1. cubic VBO4 (P-43n): ML-DFT (r2SCAN) (remark: without LO-TO splitting) highest phonon wavenumber at q = 0 (without LO–TO splitting) 1185 1/cm
2. rhombohedral CaPd2TeO6 (R3): ML-r²SCAN+U (remark: without LO-TO splitting) highest phonon wavenumber at q = 0 (without LO–TO splitting) 654 1/cm
3. MgIn (Pm-3m): ML-DFT (r2SCAN) (remark: without LO-TO splitting) highest phonon wavenumber at q = 0 (without LO–TO splitting) 182 1/cm
4. tetragonal LiAlSiTe4 (I-4): ML-r²SCAN+rVV10 (remark: without LO-TO splitting) highest phonon wavenumber at q = 0 (without LO–TO splitting) 391 1/cm
5. orthorhombic SrBiO2(NO3) (Aem2): ML-r²SCANh (remark: without LO-TO splitting) highest phonon wavenumber at q = 0 (without LO–TO splitting) 1511 1/cm
6. orthorhombic BiNbO4 (Imm2): ML-PBEsol+U (remark: without LO-TO splitting) highest phonon wavenumber at q = 0 (without LO–TO splitting) 827 1/cm
7. CoTe2 (Pa-3): ML-DFT (r2SCAN) (remark: without LO-TO splitting) highest phonon wavenumber at q = 0 (without LO–TO splitting) 194 1/cm
8. monoclinic TiTh7O16 (C2/m): ML-DFT (r2SCAN) (remark: without LO-TO splitting) highest phonon wavenumber at q = 0 (without LO–TO splitting) 673 1/cm
9. Zr3Sn6TeO14 (P-1): ML-r²SCAN+rVV10 (remark: without LO-TO splitting) highest phonon wavenumber at q = 0 (without LO–TO splitting) 722 1/cm
10. orthorhombic Co2Hf3O8 (Pmn2_1): ML-DFT (r2SCAN) (remark: without LO-TO splitting) highest phonon wavenumber at q = 0 (without LO–TO splitting) 734 1/cm
11. monoclinic La2NiZrO6 (P2_1/c): ML-r²SCAN+U (remark: without LO-TO splitting) highest phonon wavenumber at q = 0 (without LO–TO splitting) 679 1/cm
12. triclinic CsRb3Ti2O6 (P1): ML-r²SCANh (remark: without LO-TO splitting) highest phonon wavenumber at q = 0 (without LO–TO splitting) 841 1/cm
13. monoclinic Ac2Ti4O11 (C2/c): ML-DFT (r2SCAN) (remark: without LO-TO splitting) highest phonon wavenumber at q = 0 (without LO–TO splitting) 811 1/cm
14. monoclinic AsOF (P2_1): ML-r²SCAN+rVV10 (remark: without LO-TO splitting) highest phonon wavenumber at q = 0 (without LO–TO splitting) 783 1/cm
15. Nb3Cu7Mo2O23 (Im-3): ML-r²SCAN+U (remark: without LO-TO splitting) highest phonon wavenumber at q = 0 (without LO–TO splitting) 817 1/cm
16. rhombohedral BeZn2CdHgSe5 (R3m): ML-r²SCAN+rVV10 (remark: without LO-TO splitting) highest phonon wavenumber at q = 0 (without LO–TO splitting) 470 1/cm
17. monoclinic FeZrF7 (C2/m): ML-r²SCAN+U (remark: without LO-TO splitting) highest phonon wavenumber at q = 0 (without LO–TO splitting) 671 1/cm
18. SrLa4Ti4O15 (P-3c1): ML-DFT (r2SCAN) (remark: without LO-TO splitting) highest phonon wavenumber at q = 0 (without LO–TO splitting) 784 1/cm
19. NaRaP3O9·3H2O (P-1): ML-r²SCANh (remark: without LO-TO splitting) highest phonon wavenumber at q = 0 (without LO–TO splitting) 3633 1/cm
20. triclinic MgSb2F12 (P-1): ML-r²SCAN+rVV10 (remark: without LO-TO splitting) highest phonon wavenumber at q = 0 (without LO–TO splitting) 709 1/cm
21. tetragonal Cs9BeCrAg21Se18 (I-4): ML-r²SCAN+rVV10 (remark: without LO-TO splitting) highest phonon wavenumber at q = 0 (without LO–TO splitting) 312 1/cm
22. monoclinic Sr2EuPuCoO6 (C2): ML-r²SCAN+U (remark: without LO-TO splitting) highest phonon wavenumber at q = 0 (without LO–TO splitting) 587 1/cm
23. monoclinic ordered Mg0.8Cd0.2O (C2/m): ML-DFT (r2SCAN) (remark: without LO-TO splitting) highest phonon wavenumber at q = 0 (without LO–TO splitting) 591 1/cm
24. orthorhombic Bi3Si2O8F (Cmm2): ML-DFT (r2SCAN) (remark: without LO-TO splitting) highest phonon wavenumber at q = 0 (without LO–TO splitting) 1028 1/cm